A fitted model's guesses for real and hypothetical materials

Calculations on Sr₄Th₃PuN₈ (R-3m, #166) with ML-r2SCAN meta-GGA yield an α<sub>V</sub>/3 at 300 K of 10.2 ×10⁻⁶ K⁻¹.
With ML-GGA-PBEsol, we obtain for MgHf<sub>3</sub>N<sub>4</sub> (P6<sub>3</sub>/mmc) a resistivity ρ at 300 K of 44.0 μΩ cm.
Calculations on amorphous Co53Ti25Bi22 oxide with ML-r2SCAN meta-GGA (remark: a learned potential made the glass) yield a low-frequency dielectric constant of 21.1.
With an ML model of the study of adsorption in HSE06+D4 (starting from r²SCAN's structures), we obtain for a (111) slab of PdO<sub>2</sub> (palladium(IV) oxide) (Pa-3) a ΔE_H* (HSE06+D4) of -2.46 eV.
Calculations on the GaPO<sub>4</sub>(01−12)–Ta(110) interface with ML-r²SCAN+rVV10 with HSE06 band edges yield an n-type Schottky barrier height of 2.31 eV.
With ML-r2SCAN meta-GGA, we obtain for Au and Sn on each other's sites in LaAuSn (P63/mmc) (charge: 0) a site-exchange energy for two neighboring atoms of 0.85 eV.
Calculations on MgRh<sub>2</sub>Sb (Fm-3m) with ML-r2SCAN meta-GGA yield a bulk modulus B<sub>0</sub> of 161 GPa.
With ML-r2SCAN meta-GGA, we obtain for a crystalline Ta<sub>3</sub>TlC<sub>4</sub>/Al<sub>2</sub>O<sub>3</sub> gate stack (remark: a learned potential made the glass; this method failed a lab check) an effective gate work function φ<sub>m</sub>,eff of 4.07 eV.
With ML-r2SCAN meta-GGA, we obtain for phenakite-type lithium selenate a high-frequency dielectric constant ε<sub>∞</sub> of 2.44.
Calculations on a (001) slab of BaPbCl<sub>2</sub>F<sub>2</sub> (P4/nmm) with ML-r²SCAN+rVV10 yield an E<sub>surf</sub> of 0.29 J/m2.
Calculations on La<sub>2</sub>MgO (P6<sub>3</sub>/mmc) with ML-r2SCAN meta-GGA yield a resistivity ρ at 300 K of 65 μΩ cm.
With ML-r²SCAN with HSE06's shift, we obtain for amorphous Ge47As17Sn36 (remark: a learned potential made the glass; this method failed a lab check) a predicted optical band gap E<sub>g</sub> from the Tauc plot of 0.27 eV.
Calculations on the 1L-GaTe/Cu<sub>3</sub>Au(111) interface with ML-r²SCAN+rVV10 yield an unrelaxed W<sub>sep</sub> of 0.73 J/m2.
Calculations on FePO4·H2O (C2/c) with ML-HSE06, on the structure from r²SCAN+U yield a high-frequency dielectric constant ε<sub>∞</sub> of 3.27.
With ML-r2SCAN meta-GGA, we obtain for PoTi<sub>3</sub>O<sub>7</sub> (P2<sub>1</sub>/m) a total (electronic + ionic) dielectric constant of 44.6.
With ML-r2SCAN meta-GGA, we obtain for Re3W on amorphous Al2O3 with 4.5 O/nm² between them (remark: a learned potential made the glass) a rigid work of separation of 1.97 J/m2.
Calculations on W(110) on BaF2(110) (fluorite structure) with ML-r²SCAN+rVV10 with HSE06 band edges yield an n-type Schottky barrier height of 2.89 eV.
With ML-r2SCAN meta-GGA, we obtain for glassy Si<sub>0.78</sub>Al<sub>0.17</sub>Ti<sub>0.05</sub>O<sub>x</sub> (remark: a learned potential made the glass) a ΔE<sub>f</sub> of -2.94 eV per atom.
Calculations on a neutral N vacancy in La4YN5 (I4) (N-rich) with ML-r2SCAN meta-GGA yield a formation energy of 2.01 eV.
Calculations on Ta<sub>4</sub>In<sub>4</sub>TeSe<sub>3</sub>O<sub>8</sub> (P3<sub>1</sub>21) with ML-r2SCAN meta-GGA yield a ΔE<sub>f</sub> of -1.93 eV per atom.
Calculations on CdBi<sub>6</sub>Pb<sub>2</sub>O<sub>12</sub> (I4/mmm) with ML-GW (G0W0@HSE06) yield a predicted band gap of 2.22 eV.
With ML-r²SCAN+rVV10, we obtain for amorphous Ge31Te43Se26 (remark: a learned potential made the glass) a Young's modulus of 19.4 GPa.
Calculations on the neutral Se vacancy in Ba<sub>2</sub>GeSe<sub>4</sub> (P2<sub>1</sub>/m) (selenium-rich environment) with ML-r²SCAN+rVV10 yield a formation energy of 1.60 eV.
Calculations on a (210) slab of TiSi (titanium monosilicide) (Pnma) with ML-BEEF-vdW, on RPBE's structures yield a H adsorption energy (BEEF-vdW) of -0.08 eV.
Calculations on SiSn<sub>3</sub>S<sub>11</sub> (Cm) with ML-DD-r²SCANH with spin-orbit coupling yield a predicted band gap of 2.07 eV.
Calculations on ZnGaNi4Ge6 (P-62m) with ML-r2SCAN meta-GGA yield a predicted band gap of 0.00 eV.
With ML-r2SCAN meta-GGA, we obtain for Li<sub>2</sub>AcAlS<sub>4</sub> (P3<sub>1</sub>21) a hole effective mass m<sub>p</sub>* of 1.38 m0.
With ML-r2SCAN meta-GGA, we obtain for Li4Bi3InS8 (P1) a hole effective mass m<sub>p</sub>* of 0.58 m0.
With ML-r²SCAN+rVV10, we obtain for the MoB(112)–Cr(110) interface (remark: this method failed a lab check) a work of separation of 4.48 J/m2.
With ML-r2SCAN meta-GGA, we obtain for the neutral Ni vacancy in Fe<sub>4</sub>CoNi (C2/m) (nickel-rich environment) a formation energy of 2.00 eV.
With ML-r²SCAN+rVV10 on a learned potential's paths, we obtain for vacancy-mediated S self-diffusion in BaSrY<sub>2</sub>S<sub>5</sub> (Pbam) (ion charge: -2, path: the easiest) a migration barrier of 1.08 eV.
Calculations on the 1L-α-In<sub>2</sub>Se<sub>3</sub> (octahedral In down)/Cu(110) interface with ML-r²SCAN+rVV10 yield an unrelaxed W<sub>sep</sub> of 1.42 J/m2.